ML estimates.

Calculations on an isolated Mg impurity in Pd with ML-r²SCAN yield a dissolution energy from the elemental solute of -2.21 eV.